crystal; space group; case; theory; remark; result
orthorhombic Sr2Ca4MgZnF16; No. 29; -; ML-r2SCAN; -; conduction-band effective mass 0.65 mₑ
amorphous Si0.55La0.3Y0.1Sr0.05O1.01N0.5; -; -; an ML model of a learned potential; -; ρ 4.39 g/cc
hexagonal Mg3Ga; No. 185; -; ML-r2SCAN; -; G-modulus 21.2 GPa
tetragonal Ge5S4; No. 87; one sulfur and one germanium atom with their lattice sites swapped, charge: 0; ML-r2SCAN; -; defect formation energy E_form of a closely spaced antisite pair 2.09 eV
orthorhombic Pd14AgZn; No. 38; -; ML-r2SCAN; -; ωp 4.40 eV
hexagonal SrYSi4N7; No. 186; -; ML-HSE06; -; E_form -1.34 eV/atom
monoclinic C10H12N2O5; No. 4; (001) surface, from the bulk band edges; ML-HSE06; -; ionization energy 6.55 eV
orthorhombic Cu4SnC3S8; No. 59; -; ML-r2SCAN; -; G-modulus 23.0 GPa
Y6Pd2S; P21/c; -; ML-r2SCAN+rVV10; without LO-TO splitting; top zone-centre optical mode 239 cm^-1
film of molybdenum trioxide (100) (Pnma) on PrSF(001) (P4/nmm); -; -; ML-r2SCAN+rVV10; this method failed a lab check; work per unit area to separate the interface into two free surfaces 0.41 J/m²
zirconium monosulfide (001) (P4/nmm) on CaMg2As2(0001) (P-3m1); -; -; ML-r2SCAN+rVV10 with HSE06 band edges; this method failed a lab check; Schottky barrier Φn 1.16 eV
In0.125Ga0.875As0.625Sb0.375/Al0.75In0.25Sb heterostructure, strained to InAs (001); -; -; ML-HSE06 + SOC; this method failed a lab check; CBM of In0.25Al0.75Sb relative to In0.125Ga0.875As0.625Sb0.375 0.98 eV
rhombohedral YZr3Cr8; No. 160; -; ML-r2SCAN; -; compression modulus 77 GPa
hexagonal Bi3(SeO6)(BO3); No. 173; vacancy on the Bi sublattice (VBi); ML-HSE06; further charges may be stable; transition level ε(+/0) measured from the VBM 1.00 eV
cubic ScMnCrZr; No. 216; -; ML-r2SCAN, quasi-harmonic to first order; -; r²SCAN orientation-averaged coefficient of linear thermal expansion at 300 K 12.8 ×10⁻⁶ K⁻¹
monoclinic NaMgTi4Ge8O24; No. 12; neutral vacancy on the O sublattice (VO), O-rich; ML-r2SCAN; -; formation energy E_f 3.31 eV
SrFe4Sb2O12; I4/m; -; ML-r2SCAN+U and HSE06; -; high-frequency dielectric constant 4.32
MgAl2Cl8; C2/c; -; ML-r2SCAN and r2SCAN+rVV10; -; static dielectric constant 4.05
tetragonal Cs2LiZrOF5; No. 107; -; ML-HSE06; -; estimated VBM–CBM gap 6.95 eV
tetragonal MnTaNbO6; No. 102; -; ML-r2SCAN+U; -; estimated VBM–CBM gap 2.02 eV
tetragonal Zr2O2SeS; No. 129; -; ML-r2SCAN+rVV10; -; conduction-band effective mass 0.41 mₑ
KRb3Li2In2F12; Pc; -; ML-HSE06; -; estimated VBM–CBM gap 7.43 eV
LaTa3O9; Pnma; W on Ta's site; ML-r2SCAN with HSE06 band edges; further charges may be stable; transition level ε(+/0) measured from the VBM 3.15 eV
cubic Ge3Sb4O12; No. 220; -; ML-r2SCAN; -; electronic contribution to the dielectric constant from r2SCAN 3.86